Machine-learning estimates for possibly hypothetical materials.

At the ML-r2SCAN+rVV10 level, amorphous 87.6HfO2-12.4P2O5 (mol%) (remark: a learned potential made the glass) shows an energy of formation from the elements of -3.43 eV per atom. At the ML-HSE06 level, LaY6MoSi8O28 (space group P1, triclinic) shows an estimated bandgap energy of 3.76 eV.